Rough figures, taken from calculations and perturbed at random

polar orthorhombic HfO2 (Pca2_1), Y–Y complex (Y_Hf–Y_Hf) by approximate DFT-HSE06 → binding energy (positive if they attract) (Y_Hf(0) + Y_Hf(0) → Y_Hf–Y_Hf(0)) 0.52 eV